# A fitted model's guesses for materials that may not exist (not calculations)

LaSc2In10Pd2Pt2 (No. 139) was studied in ML-r2SCAN meta-GGA, where its colour CIELAB (L*) equals 80.7.
VMnIr6 (No. 187) was studied in ML-r2SCAN meta-GGA, where its colour CIELAB (L*) equals 84.2.
Ca3Hf3Cu6Sn8 (Pm) was studied in ML-r2SCAN meta-GGA, where its colour CIELAB (L*) equals 77.2.
Ca3ScZn4 (No. 123) was studied in ML-r2SCAN meta-GGA, where its colour CIELAB (L*) equals 75.5.
Within ML-r2SCAN meta-GGA, Mo2Pd9Zn (P4/mmm) is found to have a colour CIELAB (L*) of 84.9.
Within ML-r2SCAN meta-GGA, MgPdAl (No. 189) is found to have a colour CIELAB (L*) of 88.1.
Sc3In8Ga4Ir9 (No. 123) was studied in ML-r2SCAN meta-GGA, where its colour CIELAB (L*) equals 75.6.
Within ML-r2SCAN meta-GGA, Sr3Pt2Ge3 (Cmcm) is found to have a colour CIELAB (L*) of 71.5.
Within ML-r2SCAN meta-GGA, Sc3YPd4 (No. 123) is found to have a colour CIELAB (L*) of 73.4.
VMo2Ge2 (No. 71) was studied in ML-r2SCAN meta-GGA, where its colour CIELAB (L*) equals 77.7.
Ti2Rh4SiPd (No. 123) was studied in ML-r2SCAN meta-GGA, where its colour CIELAB (L*) equals 79.1.
Nb2Fe5MoPt12 (No. 99) was studied in ML-r2SCAN meta-GGA, where its colour CIELAB (L*) equals 83.1.
Zr5ZnP2 (No. 140) was studied in ML-r2SCAN meta-GGA, where its colour CIELAB (L*) equals 75.5.
Ni2Mg (No. 155) was studied in ML-r2SCAN meta-GGA, where its colour CIELAB (L*) equals 82.5.
Within ML-r2SCAN meta-GGA, ThMg7 (No. 139) is found to have a colour CIELAB (L*) of 89.4.
CuPt3P (No. 129) was studied in ML-r2SCAN meta-GGA, where its colour CIELAB (L*) equals 79.6.
Within ML-r2SCAN meta-GGA, FeP2Pd2Ru (P-62m) is found to have a colour CIELAB (L*) of 76.0.
Within ML-r2SCAN meta-GGA, Cr6Se5Te (No. 12) is found to have a colour CIELAB (L*) of 55.4.
Within ML-r2SCAN meta-GGA, La2Pd4CrGe3 (No. 115) is found to have a colour CIELAB (L*) of 74.4.
K3Cd2PtO6 (No. 12) was studied in ML-r2SCAN meta-GGA, where its colour CIELAB (L*) equals 43.8.
Ca4ZrMn2NbN8 (No. 166) was studied in ML-r2SCAN meta-GGA, where its colour CIELAB (L*) equals 63.4.
Within ML-r2SCAN meta-GGA, La3Ni2Au7 (No. 65) is found to have a colour CIELAB (L*) of 78.2.
Within ML-r2SCAN meta-GGA, Mg2ZrCu (P4/mmm) is found to have a colour CIELAB (L*) of 78.6.
Within ML-r2SCAN+rVV10, La8YScTe4PSe (P-6m2) is found to have a colour CIELAB (L*) of 62.5.